a-SiO2-B2O3-P2O5 (molar ratio 68.4:20.4:11.2) | ML-r²SCAN+rVV10 (remark: a learned potential made the glass) | Young modulus: 48.6 GPa
a-Bi2O3-ZnO (molar ratio 68.1:31.9) | ML-r²SCAN+rVV10 (remark: a learned potential made the glass) | Young modulus: 43.9 GPa
amorphous Si80Hf20 oxide | ML-r²SCAN+rVV10 (remark: a learned potential made the glass) | Young modulus: 69 GPa
a-HfO2-ZrO2-Nb2O5-Y2O3 (molar ratio 43.5:38.8:14.1:3.5) | ML-r²SCAN+rVV10 (remark: a learned potential made the glass) | Young modulus: 125 GPa
amorphous Al64Ca28Si8 oxide | ML-r²SCAN+rVV10 (remark: a learned potential made the glass) | Young modulus: 103 GPa
a-SiO2-La2O3 (molar ratio 81.7:18.3) | ML-r²SCAN+rVV10 (remark: a learned potential made the glass) | Young modulus: 70 GPa
amorphous Cr79Y21 oxide | ML-r²SCAN+rVV10 (remark: a learned potential made the glass) | Young modulus: 50.3 GPa
a-TiO2-HfO2-La2O3 (molar ratio 48.3:36.8:14.9) | ML-r²SCAN+rVV10 (remark: a learned potential made the glass) | Young modulus: 113 GPa
amorphous Co67Fe21Y12 alloy | ML-r2SCAN (remark: a learned potential made the glass; the modulus is about 15% above a fully relaxed glass's) | Young modulus: 119 GPa
amorphous Si71Mg29 oxynitride with 77% N | ML-r²SCAN+rVV10 (remark: a learned potential made the glass) | Young modulus: 193 GPa
amorphous La52Si24Ta24 oxide | ML-r²SCAN+rVV10 (remark: a learned potential made the glass) | Young modulus: 81 GPa
a-Y2O3-SiO2-La2O3 (molar ratio 32.1:57.1:10.7) | ML-r²SCAN+rVV10 (remark: a learned potential made the glass) | Young modulus: 92 GPa
amorphous Sn47Ga40As13 oxide | ML-r²SCAN+rVV10 (remark: a learned potential made the glass) | Young modulus: 120 GPa
a-La2O3-TiO2-SiO2 (molar ratio 28.2:42.3:29.5) | ML-r²SCAN+rVV10 (remark: a learned potential made the glass) | Young modulus: 86 GPa
a-Se64Ge29Te7 | ML-r²SCAN+rVV10 (remark: a learned potential made the glass) | Young modulus: 14.6 GPa
amorphous C70W11Si19 at 2.206 g/cm³ | ML-r²SCAN+rVV10 (remark: a learned potential made the glass) | Young modulus: 183 GPa
a-Te66Zr34 | ML-r²SCAN+rVV10 (remark: a learned potential made the glass) | Young modulus: 34.9 GPa
a-Te55Ge33As12 | ML-r²SCAN+rVV10 (remark: a learned potential made the glass) | Young modulus: 23.3 GPa
amorphous Sb51Zn30Sn19 oxide | ML-r²SCAN+rVV10 (remark: a learned potential made the glass) | Young modulus: 101 GPa
a-Se91As9 | ML-r²SCAN+rVV10 (remark: a learned potential made the glass) | Young modulus: 11.9 GPa
a-S42Se33Sb25 | ML-r²SCAN+rVV10 (remark: a learned potential made the glass) | Young modulus: 17.4 GPa
amorphous Co73P19W8 alloy | ML-r2SCAN (remark: a learned potential made the glass; the modulus is about 15% above a fully relaxed glass's) | Young modulus: 174 GPa
amorphous In14Se79Te7 | ML-r²SCAN+rVV10 (remark: a learned potential made the glass) | Young modulus: 18.4 GPa
amorphous Co68Cr25W7 alloy | ML-r2SCAN (remark: a learned potential made the glass; the modulus is about 15% above a fully relaxed glass's) | Young modulus: 157 GPa